Lu₂Ga₂O₅ (space group R3m) | ML-r2SCAN | total (electronic + ionic) dielectric constant 13.9
Cu2MoS4 (space group I-42m) | ML-r²SCAN and r²SCAN+rVV10 | total (electronic + ionic) dielectric constant 7.3
double perovskite Sr₂CdTeO₆ | ML-r²SCAN+U, with HSE06's ε∞ | total (electronic + ionic) dielectric constant 14.1
V(WF3)2(WF6)2 (space group Pmmn) | ML-r²SCAN+U+rVV10 and HSE06 | total (electronic + ionic) dielectric constant 5.49